Q: What does ML-r²SCAN+rVV10 give for the (01-12) surface of Sr4MgSe5 (R-3m) (from the bulk band edges)?
A: The valence band maximum below the vacuum level is 4.72 eV.

Task: estimate the ML-r²SCAN+rVV10 result for the Y₂ZnSe₄(110) surface (Imma).
Answer: valence band maximum below the vacuum level 5.76 eV

Q: What does ML-r²SCAN+rVV10 give for orthorhombic Hf₃AlN(021)/rhombohedral Bi₂Te₃(0001) (remark: this method failed a lab check)?
A: The W_sep is 1.98 J/m^2.

Q: What does ML-r²SCAN give for BaIn₆ (P4/nbm)?
A: The bare plasma frequency ωpl is 3.80 eV.